* ZrScGaNi$_2$ (I4/mmm, tetragonal): ML-DFT-r2SCAN interband ε2 (1 eV) 29.9